Rough figures, taken from calculations and perturbed at random

1. bulk 2H-MoS2, Pt_int in the 0 charge state: approximate r2SCAN (remark: r2SCAN's barrier changed by -0.10 eV from the smaller supercell to the larger, so it may not be converged in the cell's size) migration barrier (within the (0 0 1) plane) 0.69 eV